* interface between Ni5Ga3 and SiGe(001): ML-r²SCAN with HSE06 band edges (remark: this method failed a lab check) electron barrier 0.7 eV
* interface between Hf3Si2 and GaN(000-1): ML-r²SCAN with HSE06 band edges (remark: this method failed a lab check) electron barrier 0.8 eV